Surrogate-model predictions

[surrogate HSE06] zinc-blende GaAs [F-43m], Mn on the Ga sublattice adjacent to a single Zn atom replacing Ga: binding energy associated with Mn_Ga(-1) + Zn_Ga(-1) → Mn_Ga–Zn_Ga(-2) = -0.26 eV
[ML-HSE06] α-Al2O3, Fe on Al's site next to Ge on Al's site: binding energy of the pair in charge state 0 = 0.64 eV